Task: estimate the ML-HSE06 result for F vacancy in Na3TlF6 in R-3 (remark: further charges may be stable).
Answer: acceptor level (0/-1) above Ev 4.62 eV